Q: What does ML-HSE06 give for Ag3VF8 (C222)?
A: The estimated E_gap is 0.86 eV.

Q: What does ML-r2SCAN give for glassy SrTaOx (Sr:Ta = 78:22) (remark: a learned potential made the glass)?
A: The static dielectric constant is 14.1.